Surrogate-model predictions

When YNi2(111) [Fd-3m] on top of YB6(111) [Pm-3m] is calculated with ML-estimated r2SCAN+rVV10, the work of separation W_sep is 2.6 J/m2. We ran ML-estimated r2SCAN+rVV10 on Pnma Cr3C(010) on P6/mmm TiB2(0001) and found that its work of separation W_sep is 6.8 J/m2. When P2/c MgWO4(010) on Fm-3m Li2Te(110) is calculated with ML-estimated r2SCAN+rVV10, the work of separation W_sep is 0.4 J/m2. When Y2C3(100) [I-43d] on top of PrOCl(001) [P4/nmm] is calculated with ML-estimated r2SCAN+rVV10 (remark: this method failed a lab check: work of separation), the work of separation W_sep is 0.6 J/m2. We ran ML-estimated r2SCAN+rVV10 on Ru(0001) on Si-ended CoSi(111) (FeSi structure) (remark: this method has passed no lab check, and failed one on pairs that react) and found that its work of separation W_sep is 4.4 J/m2. When P4mm BaTiO3(110) on P213 RuSi(110) is calculated with ML-estimated r2SCAN+rVV10, the work of separation W_sep is 1.4 J/m2. We ran ML-estimated r2SCAN+rVV10 on W(100) [Im-3m] on top of Tc(10-10) [P63/mmc] and found that its work of separation W_sep is 5.6 J/m2. We ran ML-estimated r2SCAN+rVV10 on Pb(110) [Fm-3m] on top of Cs2P3(001) [Fmmm] (remark: this method failed a lab check: work of separation) and found that its work of separation W_sep is 0.3 J/m2. When SrNb4O6(001) [P4/mmm] on top of Cr2AlC(10-10) [P63/mmc] is calculated with ML-estimated r2SCAN+rVV10, the work of separation W_sep is 1 J/m2. We ran ML-estimated r2SCAN+rVV10 on ErMg(110) [Pm-3m] on top of ScB2(10-11) [P6/mmm] and found that its work of separation W_sep is 2.7 J/m2. We ran ML-estimated r2SCAN+rVV10 on SnSb2Te4(0001) [R-3m] on top of BaMg2P2(0001) [P-3m1] and found that its work of separation W_sep is 0.6 J/m2. We ran ML-estimated r2SCAN+rVV10 on Zr5Te4(110) [I4/m] on top of CuSbS2(001) [Pnma] (remark: this method failed a lab check: work of separation) and found that its work of separation W_sep is 0.8 J/m2. When P42/mnm TiO2(101) on P21/c La2Si2O7(001) is calculated with ML-estimated r2SCAN+rVV10, the work of separation W_sep is 1.6 J/m2. When NiS(10-11) [R3m] on top of Pd(100) [Fm-3m] is calculated with ML-estimated r2SCAN+rVV10, the work of separation W_sep is 2.6 J/m2. When NaNO3(10-11) [R-3c] on top of Lu2WO6(100) [P2/c] is calculated with ML-estimated r2SCAN+rVV10, the work of separation W_sep is 1.3 J/m2. When HfO2(111) [P21/c] on top of TaON(111) [P21/c] is calculated with ML-estimated r2SCAN+rVV10, the work of separation W_sep is 2.8 J/m2. We ran ML-estimated r2SCAN+rVV10 on MgAg(110) [Pm-3m] on top of Ti3O(10-10) [P-31c] and found that its work of separation W_sep is 2.3 J/m2. When ScNbO4(110) [P2/c] on top of SiO2(100) [I-42d] is calculated with ML-estimated r2SCAN+rVV10, the work of separation W_sep is 2.6 J/m2. When Pm-3m NdB6(111) on P-3m1 Ba5Nb4O15(0001) is calculated with ML-estimated r2SCAN+rVV10 (remark: this method failed a lab check: work of separation), the work of separation W_sep is 1 J/m2. When Zr2Ni(101) [I4/mcm] on top of TiH2(101) [I4/mmm] is calculated with ML-estimated r2SCAN+rVV10, the work of separation W_sep is 2.4 J/m2. We ran ML-estimated r2SCAN+rVV10 on F-43m InAs(110) on R-3m RbTbS2(10-14) and found that its work of separation W_sep is 0.5 J/m2. We ran ML-estimated r2SCAN+rVV10 on CoSn(0001) [P6/mmm] on top of MoP2(010) [Cmc21] and found that its work of separation W_sep is 2.7 J/m2. We ran ML-estimated r2SCAN+rVV10 on CrSi2(10-10) [P6222] on top of AlSb(110) [F-43m] and found that its work of separation W_sep is 2 J/m2. When Zr5Ge3(10-10) [P63/mcm] on top of HoS(100) [Fm-3m] is calculated with ML-estimated r2SCAN+rVV10, the work of separation W_sep is 2.1 J/m2. We ran ML-estimated r2SCAN+rVV10 on Ti5Si4(101) [P41212] on top of V3Ge(110) [Pm-3n] and found that its work of separation W_sep is 4.8 J/m2. When RhSi(111) [P213] on top of YOF(0001) [R-3m] is calculated with ML-estimated r2SCAN+rVV10 (remark: this method failed a lab check: work of separation), the work of separation W_sep is 0.8 J/m2. We ran ML-estimated r2SCAN+rVV10 on LaRu2(100) [Fd-3m] on top of Ca3WO6(010) [P21/c] (remark: this method failed a lab check: work of separation) and found that its work of separation W_sep is 1.7 J/m2. When Fm-3m Ag(100) on P6/mmm CoSn(10-10) is calculated with ML-estimated r2SCAN+rVV10, the work of separation W_sep is 2.1 J/m2. We ran ML-estimated r2SCAN+rVV10 on FeAl6(001) [Cmcm] on top of HfN(100) [Fm-3m] and found that its work of separation W_sep is 1.9 J/m2. When Cr(100) [Im-3m] on top of PtCoO2(0001) [R-3m] is calculated with ML-estimated r2SCAN+rVV10, the work of separation W_sep is 5.8 J/m2. When the Al(001)/Y2O3(110) interface is calculated with ML-estimated r2SCAN+rVV10 (remark: this method failed a lab check: a work of adhesion's change between two substrates), the work of separation W_sep is 1.3 J/m2. We ran ML-estimated r2SCAN+rVV10 on F-43m GaN(110) on Pnma SrTa2O6(001) and found that its work of separation W_sep is 1.2 J/m2.